- tetragonal ordered Hg$_{0.5}$Zn$_{0.5}$Br$_2$ [I4$_1$cd, No. 110], (001) surface: ML-DFT (r2SCAN) surface energy γ 0.1 J/m^2
- Th5HSe4 [Immm], (010) surface: ML-DFT (r2SCAN) DFT-r2SCAN CH$_3$ adsorption energy 0.2 eV
- non-crystalline HfO$_2$–Sc$_2$O$_3$ (82.4 mol% HfO$_2$, 17.6 mol% Sc$_2$O$_3$): ML-r²SCAN+rVV10 (remark: a learned potential made the glass) formation energy relative to the pure elements -3.8 eV atom⁻¹
- tetragonal BaLaAgSe$_3$ [P4, No. 75], evaluated at temperature T = 300 K: ML-r²SCAN+rVV10 monoisotopic lattice thermal conductivity 1.2 W/mK
- orthorhombic CsAg$_2$VSeS$_3$ [Ama2, No. 40]: ML-r²SCAN+rVV10 CBM effective mass 5 m_0
- amorphous Sb64Sc36 oxynitride with 9% N: an ML model of a learned potential ρ$_{mass}$ 4.7 g/cc
- tetragonal BaAg$_2$Te$_2$ [I4/mmm, No. 139], Ba$_{\mathrm{i}}$ center, defect formation energy minimized over growth conditions: ML-r²SCAN with HSE06 band edges (remark: further charges may be stable) formation energy with the Fermi level at midgap 3.8 eV
- Sr5Al2As6 [Pbam]: ML-DFT (r2SCAN) static ε$_r$ 15
- KGaSb4 [Pnma], temperature: 300: ML-r²SCAN+rVV10 lattice contribution to the thermal conductivity at 300 K (directional average, single isotope per element, r2SCAN + BTE) 1.7 W/mK
- monoclinic Ba$_2$CrO$_3$Cl$_4$ [Cc, No. 9], Vac$_{\mathrm{Cr}}^{0}$ center, Cr-rich growth conditions: ML-DFT (r2SCAN) E$_f$ 9.2 eV
- GaNbTiO4 [P2/m]: ML-r²SCAN+U E$_{form}$ -2.5 eV atom⁻¹
- ML HfS$_2$ contacted by Ta(111): ML-r²SCAN+rVV10 with HSE06 band edges (remark: this method failed a lab check) E$_c$ − E$_F$ at the interface 0.5 eV
- Ba3MgGe2O8 [Pnma]: ML-DFT (r2SCAN) static ε$_r$ 15
- orthorhombic Ti$_3$SnPb$_2$O$_{12}$ [Cmcm, No. 63]: ML-DFT (r2SCAN) shear modulus G 80 GPa
- monolayer SnS on Nb(110): ML-r²SCAN+rVV10 with HSE06 band edges (remark: this method failed a lab check) E$_c$ − E$_F$ at the interface 0.9 eV
- GaN–Sn$_{0.6}$Nb$_{0.4}$O$_{2.2}$ interface: ML-r²SCAN with hybrid band edges (remark: a learned potential made the glass; this method failed a lab check) electron barrier height 0.0 eV
- rhombohedral ScTiV$_2$O$_6$ [R3, No. 146]: ML-r²SCAN+U (remark: without LO-TO splitting) top zone-centre optical mode 651 cm⁻¹
- non-crystalline SiO$_2$–GeO$_2$–TiO$_2$–B$_2$O$_3$ (39.6 mol% SiO$_2$, 30.2 mol% GeO$_2$, 26 mol% TiO$_2$, 4.2 mol% B$_2$O$_3$): ML-r²SCAN+rVV10 (remark: a learned potential made the glass) mass density ρ$_m$ 2.9 g/cc
- orthorhombic Dy$_2$Pd$_3$Zn$_5$ [Cmc2$_1$, No. 36]: ML-DFT (r2SCAN) intrinsic resistivity at 300 K 46 μΩ cm
- Cu2MgSiTe4 [R3m]: ML-hybrid DFT (HSE06) estimated bandgap energy 0.3 eV
- tetragonal Ti$_2$VAu [P4/mmm, No. 123], (102) surface: ML-DFT (r2SCAN) E$_{vac}$ − E$_F$ 4.3 eV
- non-crystalline Ta$_2$O$_5$–In$_2$O$_3$–SnO$_2$ (30.2 mol% Ta$_2$O$_5$, 24.8 mol% In$_2$O$_3$, 45 mol% SnO$_2$): ML-r²SCAN+rVV10 (remark: a learned potential made the glass) formation energy relative to the pure elements -2.3 eV atom⁻¹
- rhombohedral antimony (Sb) [R$\bar{3}$m, No. 166], dilute Si dopant: ML-r²SCAN+rVV10 heat of solution with respect to the pure elemental solute 0.7 eV
- Sr7MgZn7HgTe16 [P1]: ML-r²SCAN+rVV10 static ε$_r$ 14